Rough figures, taken from calculations and perturbed at random

Within approximate HSE06 hybrid DFT, Sc on Hf's site next to Ta on Hf's site in HfO2 (Pca21) (remark: some electrons of Sc_Hf–Ta_Hf(-4) may be the host's own) is found to have a (-2/-4) level's depth below the conduction band minimum of 0.78 eV.